Predictions of a model fitted to DFT for possibly hypothetical materials.

Compound, Theory, Remark, Static dielectric constant
a-La₀.₃₉Si₀.₃₈Al₀.₂₃O₁.₆₉, ML-DFT (r2SCAN), a learned potential made the glass, 12.7
a-Bi₀.₃₉Al₀.₃₄Ti₀.₂₇O₁.₆₃₅, ML-DFT (r2SCAN), a learned potential made the glass, 20.5
"a-SiTaOxNy (Si:Ta = 59:41, O:N = 88:12)", ML-DFT (r2SCAN), a learned potential made the glass, 8.5
a-Ge₀.₂₇As₀.₂₉Te₀.₃₈Se₀.₀₆, ML-DFT (r2SCAN), a learned potential made the glass, 20.1
a-Ge₀.₁₈Sb₀.₁₇Se₀.₆₅, ML-DFT (r2SCAN), a learned potential made the glass, 13.0
amorphous Hf74Si18Al8 oxynitride with 44% N, ML-DFT (r2SCAN), a learned potential made the glass, 19.4
a-Al₀.₅₅In₀.₄₅O₁.₅, ML-DFT (r2SCAN), a learned potential made the glass, 11.8
a-La₀.₄₃Zr₀.₃₅Ti₀.₂₂O₁.₇₈₅, ML-DFT (r2SCAN), a learned potential made the glass, 24.2
a-In₀.₁₄Sb₀.₁Se₀.₇₆, ML-DFT (r2SCAN), a learned potential made the glass, 17.9
a-Hf₀.₄₈Ba₀.₂₄Si₀.₂₁Ti₀.₀₇O₁.₇₆, ML-DFT (r2SCAN), a learned potential made the glass, 13.5
a-W₀.₃₆As₀.₁₅S₀.₄₉, ML-DFT (r2SCAN), a learned potential made the glass, 13.8
a-In₀.₅₇Sn₀.₃₅Ga₀.₀₈O₁.₆₈, ML-DFT (r2SCAN), a learned potential made the glass, 15.4
a-Zn₀.₈₈Si₀.₁₂O₁.₁₂, ML-DFT (r2SCAN), a learned potential made the glass, 11.1
a-Ba₀.₁Ge₀.₁₅As₀.₁₈Se₀.₅₇, ML-DFT (r2SCAN), a learned potential made the glass, 11.5
amorphous Zr91Al9 oxide, ML-DFT (r2SCAN), a learned potential made the glass, 22.9
amorphous Sc33Al29Ni23Mg15 oxide, ML-DFT (r2SCAN), a learned potential made the glass, 13.3
a-Mo₀.₅₇Al₀.₃₅H₀.₀₈ (2.418 g/cm3), ML-DFT (r2SCAN), a learned potential made the glass, 16.8
amorphous Ba66Al34 oxide, ML-DFT (r2SCAN), a learned potential made the glass, 14.7
a-Bi₀.₄₃Ti₀.₃Te₀.₂₃P₀.₀₄O₁.₈₀₅, ML-DFT (r2SCAN), a learned potential made the glass, 26.2
a-Co₀.₄₅C₀.₄₁N₀.₁₄ (3.109 g/cm3), ML-DFT (r2SCAN), a learned potential made the glass, 14.5
a-Ti₀.₃₅Hf₀.₂₈Nb₀.₂₇Y₀.₁O₂.₀₈₅, ML-DFT (r2SCAN), a learned potential made the glass, 23.3
a-Ge₀.₂₈Si₀.₄Se₀.₃₂, ML-DFT (r2SCAN), a learned potential made the glass, 13.5
amorphous Te40Zn33Sb27 oxide, ML-DFT (r2SCAN), a learned potential made the glass, 15.8
a-B₀.₅Hf₀.₄₂Ge₀.₀₈O₁.₇₅, ML-DFT (r2SCAN), a learned potential made the glass, 9.6
a-Zr₀.₄₉Hf₀.₂₁La₀.₂Al₀.₁O₁.₈₅, ML-DFT (r2SCAN), a learned potential made the glass, 21.8
amorphous Y61Hf39 oxide, ML-DFT (r2SCAN), a learned potential made the glass, 19.1
amorphous Al66Si18Ge16 oxide, ML-DFT (r2SCAN), a learned potential made the glass, 7.7
amorphous Mg41Ga39Ge20 oxide, ML-DFT (r2SCAN), a learned potential made the glass, 10.4
a-Si₀.₆Ta₀.₄ (2.449 g/cm3), ML-DFT (r2SCAN), a learned potential made the glass, 18.5
a-Zr₀.₆₇Ge₀.₂₇Nb₀.₀₆O₂.₀₃, ML-DFT (r2SCAN), a learned potential made the glass, 18.2
a-Y₀.₃₉B₀.₂₉Bi₀.₁₈Si₀.₁₄O₁.₅₇, ML-DFT (r2SCAN), a learned potential made the glass, 13.7
a-In₀.₇₂Ge₀.₁₄Ga₀.₀₈Si₀.₀₆O₁.₆, ML-DFT (r2SCAN), a learned potential made the glass, 14.1